Rough figures, taken from calculations and perturbed at random

Compound	Space group	Case	Method	Remark	Result
4H-SiC	P63mc	Al atom occupying a Si site next to an Al atom occupying a Si site	approximate HSE06	-	ε(0/-1) referenced to the valence band edge -0.38 eV
wurtzite AlN	-	boron replacing an aluminum atom next to lithium substituting for aluminum	approximate HSE06	the host may rearrange around B_Al–Li_Al(+2); the host may rearrange around B_Al–Li_Al(+1)	+2/+1 level relative to the VBM 0 eV